BiGaZr$_{5}$ (Cm) / ML-r2SCAN / Poisson's ratio σ: 0.305
ZnSc$_{4}$ZrY$_{2}$ (I4/mmm) / ML-r2SCAN / Poisson's ratio σ: 0.266
Pd$_{5}$GdSb$_{2}$ (Immm) / ML-r2SCAN / Poisson's ratio σ: 0.395
Au$_{35}$Pt$_{14}$Zn$_{14}$Al$_{5}$Mg (P-1) / ML-r2SCAN / Poisson's ratio σ: 0.393
C$_{8}$Li$_{20}$NiO$_{8}$ (P-1) / ML-r2SCAN+rVV10 / Poisson's ratio σ: 0.241
CaPdAlSi2 (I-4m2) / ML-r2SCAN / Poisson's ratio σ: 0.261
Rh$_{5}$AgZn$_{14}$Ca$_{2}$ (P4/mmm) / ML-r2SCAN / Poisson's ratio σ: 0.340
BaNp8O14 (Pbam) / ML-r2SCAN / Poisson's ratio σ: 0.315
U$_{2}$ScO$_{6}$ (P2$_{1}$/c) / ML-r2SCAN / Poisson's ratio σ: 0.307
W$_{3}$Ru$_{15}$GaZnSc$_{16}$ (P2$_{1}$) / ML-r2SCAN / Poisson's ratio σ: 0.301
GaAlRa$_{2}$F$_{10}$ (C2/c) / ML-r2SCAN / Poisson's ratio σ: 0.313
Y$_{2}$GeMgSi$_{2}$ (P-4m2) / ML-r2SCAN / Poisson's ratio σ: 0.240
GaFeP$_{2}$O$_{8}$ (P2$_{1}$/m) / ML-r2SCAN+U / Poisson's ratio σ: 0.174
ZnNiMn (Cmcm) / ML-r2SCAN / Poisson's ratio σ: 0.301
InCdF$_{5}$ (C2/c) / ML-r2SCAN / Poisson's ratio σ: 0.352
Pb$_{3}$Cd$_{5}$Zn$_{3}$Tl$_{2}$F$_{24}$ (P-1) / ML-r2SCAN / Poisson's ratio σ: 0.337
MgSr$_{3}$Si$_{2}$O$_{8}$ (P1) / ML-r2SCAN / Poisson's ratio σ: 0.278
ZrCl2 (P-1) / ML-r2SCAN+rVV10 / Poisson's ratio σ: 0.232
Mo$_{3}$CrZnO$_{8}$ (Cc) / ML-r2SCAN+U / Poisson's ratio σ: 0.345
MnMgF$_{5}$ (C2/c) / ML-r2SCAN+U / Poisson's ratio σ: 0.305
Ti$_{3}$Sc$_{9}$Si$_{8}$ (P2/c) / ML-r2SCAN / Poisson's ratio σ: 0.213
V2Ti3Y(PO4)6 (P1) / ML-r2SCAN+U / Poisson's ratio σ: 0.314
Ga$_{30}$Mg$_{23}$ (R-3) / ML-r2SCAN / Poisson's ratio σ: 0.362
V$_{2}$Zr$_{3}$Mg$_{3}$Rb$_{9}$PO$_{21}$ (P1) / ML-r2SCAN+U / Poisson's ratio σ: 0.289
In$_{4}$Pd$_{2}$Au (P4/mmm) / ML-r2SCAN / Poisson's ratio σ: 0.387
Sr2AuIn3 (Pmm2) / ML-r2SCAN / Poisson's ratio σ: 0.251
Mg$_{3}$NBr (R3m) / ML-r2SCAN / Poisson's ratio σ: 0.275
V$_{3}$Ba$_{5}$O$_{13}$ (P6$_{3}$/m) / ML-r2SCAN / Poisson's ratio σ: 0.314
Al$_{16}$Zn$_{3}$Zr$_{4}$ (P4/mmm) / ML-r2SCAN / Poisson's ratio σ: 0.291
InAl$_{2}$IrSc$_{4}$ (R-3m) / ML-r2SCAN / Poisson's ratio σ: 0.312
TaHf$_{4}$Ge$_{3}$ (I4/mcm) / ML-r2SCAN / Poisson's ratio σ: 0.283
Al$_{2}$Ni$_{3}$Sc (P-3m1) / ML-r2SCAN / Poisson's ratio σ: 0.309